Machine-learning estimates, not calculations

formula  method  remark  result
P42/mnm IrO2(110)/Pm-3m PrMg(100) stack  ML-r2SCAN+rVV10  -  work per unit area to separate the interface into two free surfaces 5.3 J m-2
Y(0001) on N-ended Ti3AlN(111) (antiperovskite structure)  ML-r2SCAN+rVV10  this method has passed no lab check, and failed one on pairs that react  reversible work per unit area to separate the interface into two free surfaces 3.1 J m-2
P63/mmc Ru(10-10)/P6/mmm MgB2(10-11) stack  ML-r2SCAN+rVV10  -  work per unit area to separate the interface into two free surfaces 4.1 J m-2
Pmmn RuB2(110)/Pnma Ru2Si(001) stack  ML-r2SCAN+rVV10  -  work per unit area to separate the interface into two free surfaces 4.6 J m-2
P4/mmm Sr2Nb5O9(001)/R-3m MoB2(10-11) stack  ML-r2SCAN+rVV10  -  work per unit area to separate the interface into two free surfaces 2.2 J m-2
P4/nmm TmOI(001) on Cmc21 SrBi2Ta2O9(100)  ML-r2SCAN+rVV10  -  work per unit area to separate the interface into two free surfaces 0.3 J m-2
P4/nmm AgLaOS(001)/Pa-3 ZnSe2(100) stack  ML-r2SCAN+rVV10  -  work per unit area to separate the interface into two free surfaces 0.8 J m-2
R-3m NaHF2(01-12)/P3221 SiO2(10-10) stack  ML-r2SCAN+rVV10  -  work per unit area to separate the interface into two free surfaces 2.6 J m-2
P-3m1 Mg3Sb2(0001) on P-3m1 MgAl2C2(0001)  ML-r2SCAN+rVV10  -  work per unit area to separate the interface into two free surfaces 1.1 J m-2
Cmcm ZrSi(001) on Cmc21 K2Se3(110)  ML-r2SCAN+rVV10  this method failed a lab check: work of separation  work per unit area to separate the interface into two free surfaces 1.3 J m-2
P63/mmc Os(0001) on Pm-3m TiIr3(111)  ML-r2SCAN+rVV10  -  work per unit area to separate the interface into two free surfaces 6.5 J m-2
Pbam Y4C5(110)/Immm Nb3B4(001) stack  ML-r2SCAN+rVV10  -  work per unit area to separate the interface into two free surfaces 2.9 J m-2
Cmcm Sr3Sn2O7(100)/R-3m NaErS2(10-14) stack  ML-r2SCAN+rVV10  -  work per unit area to separate the interface into two free surfaces 1.2 J m-2
Pm-3m VTc(100) on P4/mbm YB4(100)  ML-r2SCAN+rVV10  -  work per unit area to separate the interface into two free surfaces 3.2 J m-2
P21/m MoTe2(001)/P21/c LaVO4(010) stack  ML-r2SCAN+rVV10  this method failed a lab check: work of separation  work per unit area to separate the interface into two free surfaces 0.3 J m-2
I4/mmm Ba4Sb2O(001) on P-3m1 MgCl2(0001)  ML-r2SCAN+rVV10  -  work per unit area to separate the interface into two free surfaces 0.2 J m-2
P63/mmc RhTe(10-11)/I-4 Ni3P(110) stack  ML-r2SCAN+rVV10  -  work per unit area to separate the interface into two free surfaces 2.3 J m-2
W(110)/SrF2(111) stack  ML-r2SCAN+rVV10  this method failed a lab check: a work of adhesion's change between two substrates  reversible work per unit area to separate the interface into two free surfaces 0.6 J m-2
F-43m GaAs(100)/Pm-3m TlCl(110) stack  ML-r2SCAN+rVV10  -  work per unit area to separate the interface into two free surfaces 0.6 J m-2
P63/mmc Ti3Al(0001)/P42/ncm AuBr(001) stack  ML-r2SCAN+rVV10  this method failed a lab check: work of separation  work per unit area to separate the interface into two free surfaces 1.9 J m-2
P6/mmm YB2(10-11)/I4/mmm Ca2ZnN2(110) stack  ML-r2SCAN+rVV10  this method failed a lab check: work of separation  work per unit area to separate the interface into two free surfaces 1.9 J m-2
Fm-3m VN(100)/P4/nmm CaHCl(001) stack  ML-r2SCAN+rVV10  this method failed a lab check: work of separation  work per unit area to separate the interface into two free surfaces 0.3 J m-2
I4/mcm CuAl2(110)/Pnnm OsP2(101) stack  ML-r2SCAN+rVV10  this method failed a lab check: work of separation  work per unit area to separate the interface into two free surfaces 2.8 J m-2
P-1 In4Sn3O12(001)/P-3m1 BaMg2Sb2(0001) stack  ML-r2SCAN+rVV10  -  work per unit area to separate the interface into two free surfaces 2 J m-2
Pnma LaGaO3(001)/Fm-3m NaCl(110) stack  ML-r2SCAN+rVV10  -  work per unit area to separate the interface into two free surfaces 0.8 J m-2
P42/mnm IrO2(100)/Im-3m Mo(100) stack  ML-r2SCAN+rVV10  -  work per unit area to separate the interface into two free surfaces 4.9 J m-2
P4132 Ta3Al2C(110)/Pm-3m Ca3SnO(110) stack  ML-r2SCAN+rVV10  this method failed a lab check: work of separation  work per unit area to separate the interface into two free surfaces 1.9 J m-2
I4/m Hf5Te4(110)/Fm-3m Na2S(110) stack  ML-r2SCAN+rVV10  this method failed a lab check: work of separation  work per unit area to separate the interface into two free surfaces 0.6 J m-2
Pnma SrRuO3(100)/I41/amd Sn(100) stack  ML-r2SCAN+rVV10  -  work per unit area to separate the interface into two free surfaces 1.5 J m-2
Pnma NiGe(001)/Pnna GeAsSe(001) stack  ML-r2SCAN+rVV10  this method failed a lab check: work of separation  work per unit area to separate the interface into two free surfaces 0.7 J m-2
C2/m Ni3Sn4(100)/C2/m TaTe2(20-1) stack  ML-r2SCAN+rVV10  -  work per unit area to separate the interface into two free surfaces 1.4 J m-2
P4/mmm CoPt(101)/R3m GeTe(11-20) stack  ML-r2SCAN+rVV10  this method failed a lab check: work of separation  work per unit area to separate the interface into two free surfaces 2 J m-2